Estimated by a model fitted to DFT

Calculations on Zr at a site normally held by Hf next to the Ni_i defect in o-HfO2 (Pca21) with ML-HSE06 (remark: shallow levels aren't counted) yield a transition level for +1/0 relative to the VBM of 3.22 eV.
Calculations on the C_i-Co_i complex in silicon with ML-HSE06 yield a binding energy (positive if they attract) (C_i(0) + Co_i(+1) → C_i–Co_i(+1)) of 0.99 eV.
With estimated HSE06, we obtain for substitutional magnesium on the gallium sublattice paired with a missing nitrogen atom in hexagonal GaN (remark: shallow levels aren't counted) a transition level above valence band (+2/0) of 0.77 eV.
With estimated HSE06, we obtain for Ga replacing a Si atom next to substitutional Nb on the Si sublattice in α-quartz SiO2 a binding energy (positive if they attract) (Ga_Si(0) + Nb_Si(+1) → Ga_Si–Nb_Si(+1)) of 0.4 eV.